Machine-learning estimates, not calculations

| crystal | theory | work of separation [J/m²] |
|---|---|---|
| Cmcm YGe (001) with a Cmcm ZrGe$_{2}$ (010) overlayer | ML-r2SCAN+rVV10 | 2.1 |